Machine-learning estimates, not calculations

film of RbSmS2(10-14) (R-3m) on AgAlTe2(110) (I-42d) by estimated r²SCAN+rVV10 -> work of separation W_sep 0.5 J/m^2